We used a machine-learned model to estimate what the named method would give for every value below; these are not calculations or measurements. Some random noise has been added.

The estimated r2SCAN+rVV10 result for the relaxed work of adhesion of Ir(111) deposited over an amount of C equivalent to 0.60 ML on baddeleyite-type HfO2(111) (remark: this method failed a lab check: a work of adhesion's change between two substrates) is 1.29 J/m².
Density functional theory with estimated r2SCAN+rVV10 puts the relaxed separation energy per unit area for CuAu(101) on lithiophosphate-type Li3PO4(110) with F at an areal density of 6.5 nm^-2 between them (remark: this method failed a lab check: a work of adhesion's change between two substrates) at 0.6 J/m².
Applied to the Nb(110)-on-BaO-ended BaTiO3(001) (cubic perovskite structure) interface carrying 13.7 O atoms per square nanometre (remark: not checked against measurements), estimated r2SCAN gives the work of separation (relaxed, with the impurity staying on whichever surface gives the lower energy) as 0.6 J/m².
[estimated r2SCAN+rVV10] The separation energy per unit area (after relaxation, impurity kept on the side that minimizes the energy) for an interface holding 3.5 atoms of H per square nanometre between Pb(001) and MnP-type NiSi(011) (remark: this method has passed no lab check, and failed one on pairs that react) is about 1.0 J/m².
The predicted relaxed work of adhesion for the Sn(100)-on-rock salt-type HfN(001) interface carrying 6.2e14 Si atoms per square centimetre (remark: this method has passed no lab check, and failed one on pairs that react), using estimated r2SCAN+rVV10, is 1.16 J/m2.
Based on estimated r2SCAN, the relaxed work of adhesion for an interface holding an amount of F equivalent to 3/4 ML between Al(111) and β-silicon nitride-type Si3N4(10-10) (remark: not checked against measurements) is estimated at 2.8 J/m².
Entry for TaN-ended ε-Fe2N-type Ta2N(10-11) covered first with 2.1 atoms/nm² of Ti and then with W(110) (remark: this method has passed no lab check, and failed one on pairs that react): estimated r2SCAN+rVV10 interfacial work of separation = 4.08 J/m2.
Property: film-substrate work of separation (including relaxation, with the impurity remaining on the surface where it is more stable); system: the interface between Ag(111) and Hf-ended aluminium diboride-type HfB2(0001) containing H impurities at 3.4e14 cm⁻² (remark: this method has passed no lab check, and failed one on pairs that react); estimated r2SCAN+rVV10 value: 2.76 J/m2.
